# ML estimates (not first-principles results)

1. Li56.2Sc6.2O37.5 glass: ML-DFT (r2SCAN) (remark: a learned potential made the glass) ε_s 9.5
2. PbTe glass (atomic ratio Pb:Te = 17:83): ML-DFT (r2SCAN) (remark: a learned potential made the glass) ε_s 41.7
3. GeTe glass (atomic ratio Ge:Te = 76:24): ML-DFT (r2SCAN) (remark: a learned potential made the glass) ε_s 27.3
4. Ta15.3Ti13.1Bi2.8O68.8 glass: ML-DFT (r2SCAN) (remark: a learned potential made the glass) ε_s 24.1
5. W17.1Al8.6Ta2.9O71.4 glass: ML-DFT (r2SCAN) (remark: a learned potential made the glass) ε_s 8.5
6. W19.2Hf8.2Ca3O54.2N15.3 glass: ML-DFT (r2SCAN) (remark: a learned potential made the glass) ε_s 14.8
7. Si24.8P12.2O29N34 glass: ML-DFT (r2SCAN) (remark: a learned potential made the glass) ε_s 6.47
8. AsSe glass (atomic ratio As:Se = 28:72): ML-DFT (r2SCAN) (remark: a learned potential made the glass) ε_s 10.2
9. Hf29.8Nb7.1Al2.4O20.7N40.1 glass: ML-DFT (r2SCAN) (remark: a learned potential made the glass) ε_s 26.5
10. Ta20.9Zn7.3Nb3.5O68.3 glass: ML-DFT (r2SCAN) (remark: a learned potential made the glass) ε_s 18.8
11. Lu24.4La12.8Al2.8O60 glass: ML-DFT (r2SCAN) (remark: a learned potential made the glass) ε_s 18.2
12. AsTeS glass (atomic ratio As:Te:S = 28:60:12): ML-DFT (r2SCAN) (remark: a learned potential made the glass) ε_s 26.1
13. Hf17.1Ti8.2La7.1Ba3.2O64.4 glass: ML-DFT (r2SCAN) (remark: a learned potential made the glass) ε_s 20.3
14. Hf12.3Ti11Zr10O66.7 glass: ML-DFT (r2SCAN) (remark: a learned potential made the glass) ε_s 23.3
15. Zn18.3Zr12.2Ga7.3Sn2.8O59.3 glass: ML-DFT (r2SCAN) (remark: a learned potential made the glass) ε_s 16.5
16. amorphous Si28Sn14S58: ML-DFT (r2SCAN) (remark: a learned potential made the glass) ε_s 9.3